Formula & Symmetry & System & Theory & Change in total supercell magnetisation on introducing a vacancy [μB] \\
\hline
Zr₈O₂N & P3̄m1 & neutral O vacancy defect & ML-DFT-r2SCAN & 0.003 \\
Co4Au5 & I4/mmm & neutral Co vacancy & ML-DFT-r2SCAN & -1.475 \\
Bi₂Sb₂S₃ & R3̄m & neutral S vacancy defect & ML-r2SCAN+rVV10 & -0.001 \\
Hg₃TeSe₂ & P3̄m1 & neutral Hg vacancy defect & ML-r2SCAN+rVV10 & -0.001 \\